Estimated by a model fitted to DFT

With ML-HSE06, we obtain for Cu on Hf's site next to Y on Hf's site in Hf0.5Zr0.5O2 in hafnia's polar orthorhombic form, with Hf and Zr in alternate (001) planes a binding energy (positive if they attract) (Cu_Hf(-2) + Y_Hf(-1) → Cu_Hf–Y_Hf(-3)) of -0.1 eV.

Calculations on the Ba_Zr-Na_Zr pair in monoclinic ZrO2 with ML-predicted HSE06 yield a binding energy, neutral complex from neutral partners of 2.39 eV.